Estimates for ideal, clean interfaces

orthorhombic Nb2C(011) on rhombohedral PdCoO2(01-12); estimated r2SCAN+rVV10; interface separation energy: 2.79 J/m^2
rhombohedral Ni3C(10-14) on tetragonal Zr2Ni(110); estimated r2SCAN+rVV10; interface separation energy: 5.13 J/m^2
cubic V3Sb(110) on trigonal SiO2(10-11); estimated r2SCAN+rVV10 (remark: this method failed a lab check: work of separation); interface separation energy: 3.62 J/m^2
cubic ScPtSb(100) on cubic CaO(100); estimated r2SCAN+rVV10; interface separation energy: 0.68 J/m^2
tetragonal BPO4(100) on orthorhombic BiF3(010); estimated r2SCAN+rVV10; interface separation energy: 0.93 J/m^2
cubic FeCo(110) on hexagonal BaAg5(0001); estimated r2SCAN+rVV10; interface separation energy: 2.43 J/m^2
Pnma HfSi(110) on P6422 TaSi2(10-10); estimated r2SCAN+rVV10; interface separation energy: 3.52 J/m^2
Zn(0001)/ThO2(111) (fluorite structure); estimated r2SCAN+rVV10 (remark: this method failed a lab check: a work of adhesion's change between two substrates); work of interfacial separation per unit area: 0.6 J/m^2
Cmcm LaRh(010) on Pm-3m MgAu(110); estimated r2SCAN+rVV10; interface separation energy: 1.57 J/m^2
bcc V(110) on tetragonal CoGa3(001); estimated r2SCAN+rVV10; interface separation energy: 3.99 J/m^2
tetragonal HfH2(101) on tetragonal TiAl(101); estimated r2SCAN+rVV10; interface separation energy: 2.97 J/m^2
cubic AgBr(100) on rock-salt LiF(100); estimated r2SCAN+rVV10; interface separation energy: 0.3 J/m^2
monoclinic As2Te3(001) on chalcopyrite AgInTe2(110); estimated r2SCAN+rVV10; interface separation energy: 0.32 J/m^2
cubic TiN(100) on fcc Th(100); estimated r2SCAN+rVV10; interface separation energy: 1.92 J/m^2
Cmcm SrSn(001) on I41/amd WB(001); estimated r2SCAN+rVV10; interface separation energy: 1.84 J/m^2
C40 NbGe2(0001) on cubic InAs(110); estimated r2SCAN+rVV10 (remark: this method failed a lab check: work of separation); interface separation energy: 1.32 J/m^2
Na(110)/Si-terminated RuSi(111) (caesium chloride structure); estimated r2SCAN+rVV10 (remark: this method has passed no lab check, and failed one on pairs that react); work of interfacial separation per unit area: 1.64 J/m^2
RuAl(110)/SnO2(100) (rutile structure); estimated r2SCAN+rVV10 (remark: this method failed a lab check: a work of adhesion's change between two substrates); work of interfacial separation per unit area: 2.87 J/m^2
P4/mmm CuAu(001) on Immm CsS(011); estimated r2SCAN+rVV10 (remark: this method failed a lab check: work of separation); interface separation energy: 1.25 J/m^2
Zr(0001) on TiO2(001) (brookite structure); estimated r2SCAN+rVV10 (remark: this method failed a lab check: a work of adhesion's change between two substrates); work of interfacial separation per unit area: 2.8 J/m^2
β-W(110) on orthorhombic Fe3Al2Si4(010); estimated r2SCAN+rVV10; interface separation energy: 5.37 J/m^2
cubic FeRh(100) on rock-salt TbAs(100); estimated r2SCAN+rVV10; interface separation energy: 3.12 J/m^2
C2/m NbAs2(20-1) on P6/mmm YGa2(10-11); estimated r2SCAN+rVV10; interface separation energy: 2.24 J/m^2
tetragonal TiGa3(101) on cubic GaSb(110); estimated r2SCAN+rVV10 (remark: this method failed a lab check: work of separation); interface separation energy: 1.5 J/m^2
tetragonal CuAl2(110) on orthorhombic Cu2GeTe3(010); estimated r2SCAN+rVV10; interface separation energy: 1.05 J/m^2
Fd-3m ZrMo2(110) on Fm-3m LiI(110); estimated r2SCAN+rVV10 (remark: this method failed a lab check: work of separation); interface separation energy: 0.95 J/m^2
Ti(0001)/ZrO2(100) (polar orthorhombic hafnia structure); estimated r2SCAN+rVV10 (remark: this method failed a lab check: a work of adhesion's change between two substrates); work of interfacial separation per unit area: 3.17 J/m^2
hexagonal NbN(10-10) on L12 VIr3(100); estimated r2SCAN+rVV10; interface separation energy: 3.63 J/m^2
L12 NbIr3(100) on hexagonal Ta3AlC2(0001); estimated r2SCAN+rVV10; interface separation energy: 6.81 J/m^2
orthorhombic Ca2SnO4(101) on rhombohedral AgScO2(01-12); estimated r2SCAN+rVV10; interface separation energy: 1.25 J/m^2
cubic LaRh2(100) on cubic Cu3Au(100); estimated r2SCAN+rVV10; interface separation energy: 3.5 J/m^2
Sc(0001)/VC(001) (rock salt structure); estimated r2SCAN+rVV10 (remark: this method has passed no lab check, and failed one on pairs that react); work of interfacial separation per unit area: 3.58 J/m^2